Surrogate-model predictions

Compound, Case, Theory, Remark, Result
m-hafnium oxide, interstitial N atom complexed with a missing O atom (N_i–v_O), surrogate HSE06, shallow levels aren't counted, transition level ε(3+/+) measured from the VBM 1.59 eV
4H-silicon carbide, "La_i migration, q=+1", surrogate r²SCAN, -, migration barrier 2.08 eV
diamond cubic silicon, interstitial Na atom complexed with substitutional Zn (Na_i–Zn_Si), ML-predicted HSE06, -, "binding energy Eb (neutral defects, isolated defects minus complex) 1.58 eV"